Estimates, from a fitted model

Table. ML-estimated thermal conductivity [W/(cm K)].
IF$_{3}$: 0.0114
Ca0.78Sr0.22F2: 0.0423
Ga$_{1.5}$Sb$_{0.5}$S$_{0.15}$: 0.0430
Mg$_{0.9}$Ca$_{0.1}$SiN$_{2}$Yb$_{0.02}$O$_{0.03}$: 0.118
HfPb$_{2}$Se$_{4}$: 0.0068
TmBS$_{3}$: 0.0217
NbFe1.392S0.6Te2.4: 0.0181
Zr$_{0.6}$Ti$_{0.4}$TcSn: 0.0486